| Formula | Symmetry | Method | Remark | Result |
|---|---|---|---|---|
| melt-quenched amorphous SiCN (atomic ratio Si:C:N = 9:82:9, density 2.675 g/cm³) | - | ML-r²SCAN+rVV10 | a learned potential made the glass | Young's modulus 337 GPa |
| Nb2BiAuSO(103) slab | P-4m2, no. 115 | ML-r²SCAN+rVV10 | - | γ_surf 0.91 J/m2 |
| HfTi3Ge4O16(31-1) slab | C2, no. 5 | ML-r²SCAN | - | ionization energy 7.70 eV |
| BaAgScSe3(001) slab | P2_1/m, no. 11 | ML-r²SCAN+rVV10 | - | ionization energy 5.11 eV |